amorphous titanium hafnium strontium silicon oxide (Hf/(Ti+Hf+Sr+Si) = 0.33, Sr/(Ti+Hf+Sr+Si) = 0.21, Si/(Ti+Hf+Sr+Si) = 0.1) by ML-r2SCAN+rVV10 (remark: a learned potential made the glass) → formation energy relative to the pure elements -3.46 eV atom⁻¹
double-layer Pt2Se3O10 by ML-r2SCAN+rVV10 (remark: this method failed a lab check) → work of adhesion 0.432 J/m^2
amorphous ZrBaON (32.1 at.% Zr, 3.2 at.% Ba, 59.6 at.% O and 5.2 at.% N) by ML-r²SCAN (remark: a learned potential made the glass) → ε_s 23.2
LaTe (Fm-3m), (100) surface by ML-RPBE → adsorption energy of atomic oxygen at the GGA-RPBE level -1.10 eV
AuAlWO6 (P-1) by ML-HSE → static relative permittivity 12.0
BaSnO3(100) [Pm-3m] grown on SnS(100) [Pnma] by ML-r2SCAN+rVV10 with HSE06 band edges → valence band offset of the film with respect to the substrate -2.44 eV
HfGa3/ZnSe(001) interface by ML-r²SCAN → interfacial energy 0.55 J/m^2
Mo3Ca/amorphous HfO2 gate stack, with 2 O/nm² at the interface by ML-r²SCAN (remark: a learned potential made the glass; this method failed a lab check) → effective work function 3.37 eV
CoFeGe2O6 (#15), neutral oxygen vacancy defect, O-rich regime by ML-r²SCAN → E_form 3.28 eV
Cu(111)/B2O3(01−11) by ML-r2SCAN+rVV10 (remark: this method failed a lab check) → interfacial work of separation 0.36 J/m^2
AlAs2Mn (#122), (110) surface by ML-RPBE → adsorption energy of atomic hydrogen at the GGA-RPBE level -0.08 eV
Fe(100) [Im-3m]/CoF2(110) [P42/mnm] by ML-r2SCAN+rVV10 with HSE06 band edges (remark: this method failed a lab check) → electron Schottky barrier 2.51 eV
1L ZrSe2 supported on TaSe2 by ML-r2SCAN+rVV10 with HSE06 band edges (remark: this method failed a lab check) → electron Schottky barrier 0.64 eV
ordered Mg0.25Hg0.75Te (#215), diffusion of interstitial tellurium, path: the easiest by ML-HSE06 on a learned potential's paths → E_m 0.18 eV
RbLiRe2O8 (C2/m), (10-1) surface, from the bulk band edges by ML-HSE → ionization potential (IP) 9.13 eV
Zr3P glass by ML-r²SCAN (remark: a learned potential made the glass; the modulus is about 15% above a fully relaxed glass's) → tensile modulus 116 GPa
In0.25Al0.1875Ga0.5625As/In0.3125Ga0.6875P on GaAs(001) by ML-HSE06 with spin–orbit coupling (remark: this method failed a lab check) → conduction band offset of the second layer with respect to the first layer 0.28 eV
O2Sn (#61), (121) surface, from the bulk band edges by ML-r²SCAN → ionization potential (IP) 8.21 eV
amorphous Si-Ti-O (cation ratio Si:Ti = 72:28) by ML-r²SCAN (remark: a learned potential made the glass) → energy of formation (E_form) -2.94 eV atom⁻¹
β-Al1.5In0.25Ga0.25O3/β-Al0.25In0.25Ga1.5O3 interface (substrate: β-Ga2O3(001)) by an ML model of a dielectric-dependent hybrid with spin–orbit coupling (remark: this method failed a lab check) → valence band offset of the first layer with respect to the second layer -0.30 eV
Bi2Ru2O7(110) [Fd-3m] on Cu3Au(110) [Pm-3m], fit 2 by ML-r2SCAN+rVV10 (remark: this method failed a lab check) → interfacial work of separation 1.73 J/m^2
TaMoN(001) [P4/nmm] on ZrO2(101) [P42/nmc] by ML-r2SCAN+rVV10 (remark: this method failed a lab check) → interfacial work of separation 1.86 J/m^2
AuBa2Fe3Ga4 (#115) by ML-r²SCAN → plasma frequency 2.05 eV
crystalline MoZrN2/amorphous HfSiO4 gate stack, with 4.5 O/nm² at the interface by ML-r²SCAN (remark: a learned potential made the glass) → unrelaxed work of adhesion 3.24 J/m^2
HfPb15Te16 (#229) by ML-HSEsol → formation enthalpy -0.48 eV atom⁻¹
1L SnSe2 supported on TaN(100) by ML-r2SCAN+rVV10 → rigid work of separation 3.64 J/m^2
LaYO3(100) [Pnma] grown on Pb2O3(10-1) [P21/c], fit 2 by ML-r2SCAN+rVV10 with HSE06 band edges → valence band offset of the film with respect to the substrate -0.64 eV
BBe5Co3 (#189), (0001) surface by ML-r²SCAN → electron work function 4.77 eV
Ti2O3(TeO3) (P1) by ML-r2SCAN+rVV10 → hole eff. mass 2.66 mₑ
Pd2Sn2TaY (#31) by ML-r²SCAN → static relative permittivity 24.1
LaIr2/ZnO(0001) interface by ML-r²SCAN → interfacial energy -2.61 J/m^2
largely disordered Ti3Zr/amorphous ZrO2 gate stack by ML-r²SCAN (remark: a learned potential made the glass) → unrelaxed work of adhesion 4.86 J/m^2